Estimates for ideal, clean interfaces

strontium chloride (110) [Fm-3m] on scandium oxide (110) [Ia-3] by ML-predicted r2SCAN+rVV10 → ideal work of separation (W_sep) 1.15 J/m²
F-43m YNiSb(110) on F-43m VFeSb(110) by ML-predicted r2SCAN+rVV10 → ideal work of separation (W_sep) 2.31 J/m²
NbIr (100) [P4/mmm] on samarium (0001) [P63/mmc] by ML-predicted r2SCAN+rVV10 → ideal work of separation (W_sep) 4.08 J/m²
Im-3m V(110) on Fm-3m NaCl(100) by ML-predicted r2SCAN+rVV10 (remark: this method failed a lab check: work of separation) → ideal work of separation (W_sep) 0.43 J/m²
HgCdO2 (010) [C2/m] on CsCuO (110) [Cmcm] by ML-predicted r2SCAN+rVV10 → ideal work of separation (W_sep) 0.5 J/m²
ruthenium dioxide (101) [P42/mnm] on praseodymium bromide (10-10) [P63/m] by ML-predicted r2SCAN+rVV10 (remark: this method failed a lab check: work of separation) → ideal work of separation (W_sep) 0.68 J/m²
CaAgAs (10-10) [P-62m] on strontium chloride (111) [Fm-3m] by ML-predicted r2SCAN+rVV10 → ideal work of separation (W_sep) 0.57 J/m²
hafnium dihydride (101) [I4/mmm] on barium iodide (100) [Pnma] by ML-predicted r2SCAN+rVV10 (remark: this method failed a lab check: work of separation) → ideal work of separation (W_sep) 0.35 J/m²
Cmcm CaTi2O4(021) on P63/mmc Mg(0001) by ML-predicted r2SCAN+rVV10 → ideal work of separation (W_sep) 2.1 J/m²
indium monoselenide (0001) [R3m] on Ba2OTe (001) [P4/nmm] by ML-predicted r2SCAN+rVV10 → ideal work of separation (W_sep) 0.29 J/m²
Sr2Ru3O10 (10-1) [C2/m] on dicesium trisulfide (010) [Cmc21] by ML-predicted r2SCAN+rVV10 (remark: this method failed a lab check: work of separation) → ideal work of separation (W_sep) 0.63 J/m²
Ti2AlC (0001) [P63/mmc] on CaPtO3 (110) [Cmcm] by ML-predicted r2SCAN+rVV10 (remark: this method failed a lab check: work of separation) → ideal work of separation (W_sep) 7.33 J/m²
Cmcm NbB(111) on R-3 BiI3(01-12) by ML-predicted r2SCAN+rVV10 (remark: this method failed a lab check: work of separation) → ideal work of separation (W_sep) 1.63 J/m²
diplatinum silicide (100) [I4/mmm] on RbTmO2 (0001) [R-3m] by ML-predicted r2SCAN+rVV10 (remark: this method failed a lab check: work of separation) → ideal work of separation (W_sep) 0.49 J/m²
PtSn2 (110) [Fm-3m] on potassium zinc fluoride (110) [Pm-3m] by ML-predicted r2SCAN+rVV10 (remark: this method failed a lab check: work of separation) → ideal work of separation (W_sep) 0.41 J/m²
CuAu (101) [P4/mmm] on tungsten carbide (10-10) [P-6m2] by ML-predicted r2SCAN+rVV10 → ideal work of separation (W_sep) 2.75 J/m²
Hf3AlN (010) [Cmcm] on copper zinc germanium sulfide (110) [I-42m] by ML-predicted r2SCAN+rVV10 (remark: this method failed a lab check: work of separation) → ideal work of separation (W_sep) 3.04 J/m²
Sn(100) on Ta2B(101) (CuAl2 structure) by ML-predicted r2SCAN+rVV10 (remark: this method has passed no lab check, and failed one on pairs that react) → separation work 2.96 J/m²
CaO2H2 (0001) [P-3m1] on tellurium (10-10) [P3121] by ML-predicted r2SCAN+rVV10 → ideal work of separation (W_sep) 0.25 J/m²
vanadium (111) [Im-3m] on Ba2ZnBi2 (011) [Ibam] by ML-predicted r2SCAN+rVV10 (remark: this method failed a lab check: work of separation) → ideal work of separation (W_sep) 1.92 J/m²
Cmcm ZrSi2(010) on I-42d CuAlS2(110) by ML-predicted r2SCAN+rVV10 (remark: this method failed a lab check: work of separation) → ideal work of separation (W_sep) 1.89 J/m²
indium monotelluride (111) [Fm-3m] on LaRu2 (100) [Fd-3m] by ML-predicted r2SCAN+rVV10 → ideal work of separation (W_sep) 2.32 J/m²
Nb2B3 (010) [Cmcm] on strontium hydride chloride (001) [P4/nmm] by ML-predicted r2SCAN+rVV10 (remark: this method failed a lab check: work of separation) → ideal work of separation (W_sep) 0.48 J/m²
Ti3AlN (110) [Pm-3m] on Fe3Al2Si4 (010) [Cmcm] by ML-predicted r2SCAN+rVV10 → ideal work of separation (W_sep) 4.25 J/m²
indium fluoride (0001) [R-3c] on silica (101) [P41212] by ML-predicted r2SCAN+rVV10 → ideal work of separation (W_sep) 1.99 J/m²
nickel carbide (01-12) [R-3c] on Ti3O (0001) [P-31c] by ML-predicted r2SCAN+rVV10 → ideal work of separation (W_sep) 5.28 J/m²
BaCu2O2 (001) [I41/amd] on chromium nitride (100) [Fm-3m] by ML-predicted r2SCAN+rVV10 → ideal work of separation (W_sep) 1.44 J/m²
ScNi2 (111) [Fd-3m] on MgPSe3 (0001) [R-3] by ML-predicted r2SCAN+rVV10 (remark: this method failed a lab check: work of separation) → ideal work of separation (W_sep) 2.54 J/m²
Pm-3m CuAu3(111) on Fddd TiSi2(010) by ML-predicted r2SCAN+rVV10 → ideal work of separation (W_sep) 2.81 J/m²
yttrium tetraboride (001) [P4/mbm] on nickel monosilicide (001) [Pnma] by ML-predicted r2SCAN+rVV10 → ideal work of separation (W_sep) 2.96 J/m²
I41/amd Sn(101) on I41/amd HfSiO4(100) by ML-predicted r2SCAN+rVV10 (remark: this method failed a lab check: work of separation) → ideal work of separation (W_sep) 0.6 J/m²
nickel monosilicide (111) [Pnma] on ruthenium (0001) [P63/mmc] by ML-predicted r2SCAN+rVV10 → ideal work of separation (W_sep) 4.64 J/m²